Approximate values: calculated results with some random noise added.

Applied to Pt<sub>3</sub>Sn(111)/WSi<sub>2</sub>N<sub>4</sub> monolayer, approximate r2SCAN+rVV10 gives the unrelaxed work of separation W<sub>sep</sub> as 0.31 J m-2.
Approximate r²SCAN | a PbTc electrode on ZrO<sub>2</sub> (remark: a learned potential made the glass) | unrelaxed work of separation | 0.01 J m-2
Note that the approximate HSE transition level ε(-1/-2) measured from the VBM for Li<sub>Al</sub>-Ga<sub>Al</sub> in wurtzite aluminium nitride is about 2.15 eV.
In the approximate HSE06+SOC (Ansatz) description of the a-Ti<sub>0.50</sub>Si<sub>0.50</sub>/Si contact with Si-site In in the film (wide sample #10, site #10, neighbors 4 × Ti, 3 × Si), the ΔE<sub>seg</sub> (bulk reference) is -2.0 eV.
